Estimated by a model fitted to DFT

With estimated HSE06, we obtain for V$_{Mg}$-mediated Ge$_{Mg}$ diffusion in MgO (-2 charge state) a migration barrier of 2.25 eV.
With ML-estimated r2SCAN, we obtain for interstitial vanadium diffusion in wurtzite BeO (neutral) a migration barrier of 1.42 eV.
Calculations on interstitial oxygen diffusion in 3C-SiC (+2 charge state) with ML-predicted r2SCAN yield a migration barrier of 3.56 eV.
With ML-HSE06, we obtain for interstitial iodine diffusion in Ge (+1 charge state) a migration barrier of 1.72 eV.
With surrogate HSE06, we obtain for V$_{N}$-mediated Se$_{N}$ diffusion in zinc-blende BN (+2 charge state) a migration barrier of 7.27 eV.
With estimated r2SCAN, we obtain for V$_{Ga}$-mediated Ag$_{Ga}$ diffusion in β-Ga$_{2}$O$_{3}$ (-5 charge state) a migration barrier of 1.9 eV.
With surrogate HSE06, we obtain for interstitial tungsten diffusion in CdTe (+2 charge state) a migration barrier of 1.13 eV.
Calculations on S migration by the interstitial mechanism in ZrO2 in P42/nmc (tetragonal, charge +2) with estimated r2SCAN yield a migration barrier of 1.5 eV.